crystal; symmetry; method; result
Ba2HfSSe3; Immm; ML-r²SCAN+rVV10; effective hole mass 0.85 m_0
SrCaP4O12; P21/c; ML-DFT (r2SCAN); effective hole mass 20.7 m_0
TaFe2SbS4O4; P4bm; ML-r²SCAN+U; effective hole mass 1.31 m_0
Ca3Pt2S18Sc6Sr2; Pnma; ML-r²SCAN+rVV10, averaged at 300 K; ⟨m_h*⟩ 1.26 m_0
PdPt4S5; P42/m; ML-DFT (r2SCAN); effective hole mass 0.94 m_0
Fr2KMoF6; Fm-3m; ML-r²SCAN+U; effective hole mass 29.5 m_0
Rb3HgTe3; C2/m; ML-r²SCAN+rVV10; effective hole mass 1.37 m_0
La3LiRb3ScTe14; C2/m; ML-r²SCAN+rVV10; effective hole mass 0.73 m_0
CsO5Sr2Ta; Immm; ML-DFT (r2SCAN); effective hole mass 4.8 m_0
BaMnNa2O8V2; P-3; ML-r²SCAN+U; effective hole mass 9.2 m_0
TlCrP2S6; P21; ML-DFT (r2SCAN); effective hole mass 2.69 m_0
AgO5TiV; I4/mmm; ML-DFT (r2SCAN); effective hole mass 3.6 m_0